Learned estimates of DFT results for real and hypothetical materials (not calculations).

According to ML-DFT (r2SCAN), Sr3Dy2Ag4 in #12 has a Young's modulus (Y) of 35.7 GPa.
At the ML-r2SCAN+rVV10 level, La2AlBi in #63 shows a characteristic Debye temperature Θ of 211 K.